ML-r2SCAN with HSE06 band edges gives VH₂ on an AlN (0001̄) substrate (remark: this method failed a lab check) an electron barrier of 2.70 eV. ML-r2SCAN with HSE06 band edges predicts that ZrPt₃ on a c-BN (110) substrate (remark: this method failed a lab check) has an electron barrier of 2.96 eV.